Output of a DFT surrogate for materials that may not exist (not calculations)

Task: estimate the ML-r2SCAN result for Gd1 Li2 S4 Sc1 (Pm).
Answer: effective mass of holes 0.8 m_0

Q: What does ML-r2SCAN give for F6 Sr1 Zn1 (P-31c)?
A: The effective mass of holes is 12 m_0.

Q: What does ML-r2SCAN give for La1 Ni2 Sb2 Ta1 (Pmn2_1)?
A: The effective mass of holes is 1.1 m_0.

Task: estimate the ML-r²SCAN+rVV10 result for C2H2GaF3IN (P2_1/c).
Answer: effective mass of holes 3.1 m_0